Estimates for ideal, clean interfaces

{"compound": "P63/mmc Hf(0001) on Pm-3n Nb3Te(111)", "method": "ML-estimated r2SCAN+rVV10", "work of interfacial separation [J/m2]": 3.68}
{"compound": "film of Ni5Ge3(100) [C2] on TiRe(110) [Pm-3m]", "method": "ML-estimated r2SCAN+rVV10", "work of interfacial separation [J/m2]": 4.46}
{"compound": "film of SrO(100) [Fm-3m] on CuGaO2(01-12) [R-3m]", "method": "ML-estimated r2SCAN+rVV10", "work of interfacial separation [J/m2]": 0.83}
{"compound": "film of HfN(100) [Fm-3m] on InF3(11-20) [R-3c]", "method": "ML-estimated r2SCAN+rVV10", "remark": "this method failed a lab check: work of separation", "work of interfacial separation [J/m2]": 2.91}
{"compound": "film of MgS(100) [Fm-3m] on HfZrO4(001) [P-1] [baddeleyite (001)]", "method": "ML-estimated r2SCAN+rVV10", "work of interfacial separation [J/m2]": 1.77}
{"compound": "film of Mo(110) [Im-3m] on YSi(010) [Cmcm]", "method": "ML-estimated r2SCAN+rVV10", "work of interfacial separation [J/m2]": 2.62}
{"compound": "film of ZrB2(11-20) [P6/mmm] on Rh2P(100) [Fm-3m]", "method": "ML-estimated r2SCAN+rVV10", "work of interfacial separation [J/m2]": 5.52}
{"compound": "I41/amd Mo2N(001) on I4/mmm Sr2ZnN2(001)", "method": "ML-estimated r2SCAN+rVV10", "remark": "this method failed a lab check: work of separation", "work of interfacial separation [J/m2]": 1.37}
{"compound": "film of Y2C(10-14) [R-3m] on Nb3Te(100) [Pm-3n]", "method": "ML-estimated r2SCAN+rVV10", "work of interfacial separation [J/m2]": 2.71}
{"compound": "film of HfPdSn(100) [F-43m] on La2SiO5(010) [P2_1/c]", "method": "ML-estimated r2SCAN+rVV10", "work of interfacial separation [J/m2]": 1.2}
{"compound": "CuZn(110)/zabuyelite-structured Li2CO3(001) interface", "method": "ML-estimated r2SCAN+rVV10", "remark": "this method failed a lab check: a work of adhesion's change between two substrates", "work of separation (WoS) [J/m2]": 0.39}
{"compound": "P63/mmc Os(10-10) on P4/mmm PdHg(101)", "method": "ML-estimated r2SCAN+rVV10", "work of interfacial separation [J/m2]": 3.22}
{"compound": "film of ZrO2(100) [Pca2_1] on HfO2(010) [Pbca]", "method": "ML-estimated r2SCAN+rVV10", "work of interfacial separation [J/m2]": 3.62}
{"compound": "film of GeO2(110) [P4_2/mnm] on AgBr(110) [Fm-3m]", "method": "ML-estimated r2SCAN+rVV10", "work of interfacial separation [J/m2]": 0.52}
{"compound": "film of Rh(111) [Fm-3m] on La2GeI2(0001) [R-3m]", "method": "ML-estimated r2SCAN+rVV10", "remark": "this method failed a lab check: work of separation", "work of interfacial separation [J/m2]": 0.52}
{"compound": "film of MoB2(10-14) [R-3m] on GaAs(110) [F-43m]", "method": "ML-estimated r2SCAN+rVV10", "remark": "this method failed a lab check: work of separation", "work of interfacial separation [J/m2]": 1.5}
{"compound": "film of Cs(110) [Im-3m] on YNiSb(110) [F-43m]", "method": "ML-estimated r2SCAN+rVV10", "remark": "this method failed a lab check: work of separation", "work of interfacial separation [J/m2]": 0.77}
{"compound": "film of CuAu3(111) [Pm-3m] on Bi2Te2S(0001) [R-3m]", "method": "ML-estimated r2SCAN+rVV10", "remark": "this method failed a lab check: work of separation", "work of interfacial separation [J/m2]": 0.73}
{"compound": "film of NbGa3(001) [I4/mmm] on Cu3Au(100) [Pm-3m]", "method": "ML-estimated r2SCAN+rVV10", "work of interfacial separation [J/m2]": 4.05}
{"compound": "film of Cr3C2(100) [Pnma] on Ca3WO6(001) [P2_1/c]", "method": "ML-estimated r2SCAN+rVV10", "remark": "this method failed a lab check: work of separation", "work of interfacial separation [J/m2]": 2.06}
{"compound": "film of Pt2Si3(0001) [P6_3/mmc] on Tc(10-10) [P6_3/mmc]", "method": "ML-estimated r2SCAN+rVV10", "work of interfacial separation [J/m2]": 3.78}
{"compound": "film of YCu5(0001) [P6/mmm] on Zr5Al3C(0001) [P6_3/mcm]", "method": "ML-estimated r2SCAN+rVV10", "work of interfacial separation [J/m2]": 3.52}
{"compound": "P3121 GaPO4(10-12) on I4/mmm Na4OI2(001)", "method": "ML-estimated r2SCAN+rVV10", "work of interfacial separation [J/m2]": 0.61}
{"compound": "film of MoN(10-10) [P6_3mc] on SrNb4O6(001) [P4/mmm]", "method": "ML-estimated r2SCAN+rVV10", "work of interfacial separation [J/m2]": 1.78}